Neural-network predictions

formula  space group  case  theory  remark  donor level (0/+1) below E$_{c}$ [eV]
RhSbSe  P2$_{1}$3, cubic  F substitutional on Se  ML-hybrid DFT (HSE06)  further charges may be stable  0.04
BaZn$_{2}$(AsO$_{4}$)$_{2}$  P2$_{1}$/c, monoclinic  Se substitutional on O  ML-DD-RSH-CAM  further charges may be stable  4.21
BaCaTe2  Cm  Te on Ca's site  ML-r2SCAN+rVV10 with HSE06 band edges  further charges may be stable  1.76
Sr$_{4}$As$_{2}$O  I4/mmm, tetragonal  Li substitutional on Sr  ML-r2SCAN+rVV10 with HSE06 band edges  further charges may be stable  1.78
Cu$_{2}$Al$_{2}$Te$_{3}$S  C2, monoclinic  In substitutional on Al  ML-hybrid DFT (HSE06)  further charges may be stable  2.22
C$_{8}$H$_{8}$P$_{2}$N$_{8}$  P2$_{1}$/c, monoclinic  O substitutional on N  ML-r2SCAN+rVV10 with HSE06 band edges  further charges may be stable  2.04
Sn$_{3}$As$_{8}$  I2$_{1}$3, cubic  As self-interstitial  ML-r2SCAN+rVV10 with HSE06 band edges  further charges may be stable  0.25
BaMg5Bi4  P-3m1  Zr on Bi's site  ML-r2SCAN+rVV10 with HSE06 band edges  further charges may be stable  0.46
Ba$_{2}$CaTe$_{3}$  P-3m1, trigonal  La substitutional on Ca  ML-r2SCAN+rVV10 with HSE06 band edges  further charges may be stable  0.02
SrIn$_{2}$GeTe$_{4}$S  Fddd, orthorhombic  Sn substitutional on In  ML-DD-RSH-CAM  further charges may be stable  0.55
Mg3TeO6  R-3  Fe on Mg's site  ML-hybrid DFT (HSE06)  further charges may be stable  2.22
MgGa$_{2}$GeP$_{4}$  Pmn2$_{1}$, orthorhombic  Si substitutional on Mg  ML-hybrid DFT (HSE06)  further charges may be stable  0.57
Sr$_{3}$AlP$_{3}$  P6$_{3}$/m, hexagonal  Si substitutional on Sr  ML-hybrid DFT (HSE06)  further charges may be stable  0.78
Ba$_{3}$SbN  P6$_{3}$/mmc, hexagonal  H interstitial  ML-DD-RSH-CAM  further charges may be stable  0.05
AgNiVO4  Pnma  Mo on V's site  ML-r2SCAN with HSE06 band edges  further charges may be stable  0.84
Y2Se3  Fddd  P on Se's site  ML-r2SCAN with HSE06 band edges  further charges may be stable  1.63